Surrogate-model predictions

With ML-estimated r²SCAN+rVV10, we obtain for the orthorhombic Ag3AsS4(010)/orthorhombic Ba2ZnAs2(110) interface an interface separation energy of 1 J m⁻².

With ML-estimated r²SCAN+rVV10, we obtain for the cubic SrF2(111)/cubic GaSb(110) interface an interface separation energy of 0.3 J m⁻².

Calculations on the orthorhombic NiSi(001)/AlB2-type ThNi2(10-10) interface with ML-estimated r²SCAN+rVV10 yield an interface separation energy of 4.3 J m⁻².

With ML-estimated r²SCAN+rVV10, we obtain for Pnma PtSi(101) on P63/mmc Re(10-10) an interface separation energy of 3.8 J m⁻².

With ML-estimated r²SCAN+rVV10, we obtain for the cubic GaSb(111)B/hexagonal MoSe2(0001) interface an interface separation energy of 0.3 J m⁻².

With ML-estimated r²SCAN+rVV10, we obtain for the hexagonal Ru(0001)/orthorhombic CaAg(010) interface an interface separation energy of 2.5 J m⁻².

Calculations on P63/mmc Ti2AlN(10-10) on P6/mmm MgB2(10-10) with ML-estimated r²SCAN+rVV10 yield an interface separation energy of 3.4 J m⁻².

With ML-estimated r²SCAN+rVV10, we obtain for the tetragonal Sr2Nb5O9(001)/tetragonal AgLaOS(102) interface (remark: this method failed a lab check: work of separation) an interface separation energy of 1.3 J m⁻².

Calculations on the orthorhombic perovskite NaMgF3(010)/cubic FeS2(100) interface with ML-estimated r²SCAN+rVV10 yield an interface separation energy of 0.6 J m⁻².

Calculations on the orthorhombic Hf3AlN(010)/hexagonal Pm(0001) interface with ML-estimated r²SCAN+rVV10 yield an interface separation energy of 2.8 J m⁻².

With ML-estimated r²SCAN+rVV10, we obtain for the cubic LaB6(111)/δ-TaNi3(001) interface an interface separation energy of 3.1 J m⁻².

With ML-estimated r²SCAN+rVV10, we obtain for the trigonal Ti6O(0001)/hexagonal CdSe(0001)B interface (remark: this method failed a lab check: work of separation) an interface separation energy of 2.9 J m⁻².

With ML-estimated r²SCAN+rVV10, we obtain for the hexagonal Ti(10-10)/hexagonal Hf(10-10) interface an interface separation energy of 4 J m⁻².

With ML-estimated r²SCAN+rVV10, we obtain for the monoclinic Hf2Te(100)/tetragonal Ti3Ge(110) interface an interface separation energy of 2.4 J m⁻².

With ML-estimated r²SCAN+rVV10, we obtain for the palmierite-type Ba3P2O8(0001)/hexagonal perovskite Ba5Ta4O15(0001) interface an interface separation energy of 1.4 J m⁻².

With ML-estimated r²SCAN+rVV10, we obtain for Fm-3m Au(111) on Cmc21 Rb2Se3(110) (remark: this method failed a lab check: work of separation) an interface separation energy of 0.7 J m⁻².

Calculations on the cubic YSb(100)/trigonal Te(10-10) interface with ML-estimated r²SCAN+rVV10 (remark: this method failed a lab check: work of separation) yield an interface separation energy of 0.6 J m⁻².

Calculations on the face-centered cubic Au(110)/cubic YSe(100) interface with ML-estimated r²SCAN+rVV10 yield an interface separation energy of 2 J m⁻².

With ML-estimated r²SCAN+rVV10, we obtain for CuPd(110) on Ta2C(0001) (anti-CdI2 structure) (remark: this method has passed no lab check, and failed one on pairs that react) a work of interfacial separation per unit area of 4.9 J m⁻².

With ML-estimated r²SCAN+rVV10, we obtain for the C49 ZrSi2(021)/tetragonal Cu2CdSiTe4(110) interface (remark: this method failed a lab check: work of separation) an interface separation energy of 1.1 J m⁻².

With ML-estimated r²SCAN+rVV10, we obtain for the hexagonal Be(0001)/rhombohedral LaCuO2(01-12) interface (remark: this method failed a lab check: work of separation) an interface separation energy of 1.6 J m⁻².

Calculations on the MgCu2-type ScNi2(111)/tetragonal NbAs(001) interface with ML-estimated r²SCAN+rVV10 yield an interface separation energy of 4.4 J m⁻².

Calculations on the rhombohedral NaHoS2(10-11)/rhombohedral RbTmO2(10-14) interface with ML-estimated r²SCAN+rVV10 yield an interface separation energy of 0.7 J m⁻².

Calculations on R-3m B6P(10-11) on P-31m BaSb2O6(10-11) with ML-estimated r²SCAN+rVV10 yield an interface separation energy of 2.6 J m⁻².